Estimated by a model fitted to DFT

## zinc-blende SiGe (F-43m), extra Li atom between lattice sites and substitutional N on the Ge site side by side, an ordered alloy
ML-estimated HSE06 results
remark: shallow levels aren't counted
ε(+1/0) measured down from the conduction band edge: 1.04 eV

## monoclinic HfO2, N on O's site next to Sn on Hf's site
ML-predicted HSE06 results
remark: shallow levels aren't counted
E_C − ε(+2/-1): 3.95 eV

## monoclinic ZrO2, Se occupying one O site and a vacancy on the O sublattice side by side
estimated HSE06 results
remark: shallow levels aren't counted
distance of the -1/-2 level below the conduction band: 0.08 eV

## wurtzite GaN, nearest-neighbor pair of a Mn atom occupying a Ga site and a Mn_Ga substitution
ML-predicted HSE06 results
remark: shallow levels aren't counted
depth of the +1/0 level below the CBM: 2.35 eV

## quartz (SiO2) (P3221), Cu_i-O_i pair
estimated HSE06 results
remark: shallow levels aren't counted
-1/-3 transition level relative to the CBM (downward): 0.1 eV

## rutile SnO2, Hf on Sn's site next to N on O's site
ML-HSE06 results
remark: shallow levels aren't counted
transition level below conduction band (+5/+4): 2.26 eV

## alpha-Al2O3 (R-3c), Fe on Al's site next to Y on Al's site
ML-estimated HSE06 results
remark: shallow levels aren't counted
0/-1 level below the conduction band minimum: 3.91 eV

## anatase (TiO2), Sr on Ti's site next to Y on Ti's site
ML-estimated HSE06 results
remark: shallow levels aren't counted
transition level below conduction band (+1/0): 2.74 eV

## B1 MgO, complex of B at a site normally held by Mg and the Se-on-O substitution at nearest-neighbour separation
ML-HSE06 results
remark: shallow levels aren't counted
CBM-referenced depth of ε(+3/+1): 5.74 eV

## 4H-SiC, single N interstitial as a nearest neighbour of a single Sb atom replacing Si
ML-predicted HSE06 results
remark: shallow levels aren't counted
transition level below conduction band (+2/+1): 2.67 eV